Estimates from a network trained on simulations

With ML-r2SCAN, quasi-harmonic to first order, we obtain for CuV in Pm-3m a direction-averaged linear expansion coefficient α_L(300 K) computed with the r2SCAN functional of 11.6 ppm/K.

With ML-r2SCAN, we obtain for AlN(0001) covered by ErAs an energy per unit interface area of 1.90 J/m2.

With ML-r2SCAN+rVV10, we obtain for BaLu2O4(01-12) surface in R-3m, #166 a surface energy σ of 1.09 J/m2.

With ML-r2SCAN, we obtain for O11SrTi5(010) surface in Pnma, #62 (from the bulk band edges) an ionization energy of 6.86 eV.

Calculations on the interface between Hf(0001) and MgCO3(10−14) (calcite type) with ML-r2SCAN+rVV10 with HSE06 band edges yield a Schottky barrier to the conduction band of 2.07 eV.

With ML-r2SCAN, we obtain for GaGeIr2 in Fm-3m, #225 an estimated energy gap of 0.00 eV.

Calculations on GaNi2Re(110) surface in Fm-3m, #225 with ML-r2SCAN yield a work function Φ of 4.95 eV.

Calculations on a stack of two TiCl2 monolayers with ML-r2SCAN+rVV10 (remark: this method failed a lab check) yield a work of separation W_sep of 0.198 J/m2.